According to ML-RPBE, cubic Mn2MgTe4 (100) (Fd-3m) has a H adsorption energy (RPBE) of 0.30 eV. At the ML-RPBE level, tetragonal CdV4Sb2 (110) (I4/mcm) shows a H adsorption energy (RPBE) of -0.61 eV. According to ML-RPBE, hexagonal Hg2Li4TeSe6 (0001) (P-6m2) has a H adsorption energy (RPBE) of 0.45 eV. At the ML model of the study of adsorption in HSE06+D4 (starting from r2SCAN+rVV10's structures) level, tetragonal In2SbP (111) (P-4m2) shows an E_ads(O) from HSE06+D4 of 0.52 eV. At the ML-r2SCAN level, hexagonal In4PtPdY2 (0001) (P63/mmc) shows a H2O adsorption energy (r2SCAN) of -0.95 eV. According to ML-RPBE, cubic InAu6Hf (100) (Pm-3m) has a H adsorption energy (RPBE) of 0.11 eV. At the ML-RPBE level, ThCr2Si2-type Ni2CeAs2 (103) shows a N adsorption energy (RPBE) of 0.33 eV. According to an ML model of the study of adsorption in HSE06 (starting from r2SCAN+rVV10's structures), the (001) surface of La15Sc5S28 (I4/m) has an adsorption energy E_ads of CO calculated with the HSE06 hybrid functional of -0.58 eV. At the ML-r2SCAN level, triclinic Ni9LiO10 (01-1) (P-1) shows an E_ad of Cl using r²SCAN of -0.25 eV. According to an ML model of the study of adsorption in HSE06+D4 (starting from r2SCAN+rVV10's structures), monoclinic KCsSiSe2S (511) (C2/m) has an E_ads(S) from HSE06+D4 of 0.51 eV. According to ML-RPBE, orthorhombic Mg3Pr7O2 (131) (Cmmm) has an O adsorption energy (RPBE) of -2.94 eV. According to ML-RPBE, monoclinic GaIrLa2 (021) (P21/m) has a DFT-RPBE HCOO adsorption energy of -3.09 eV.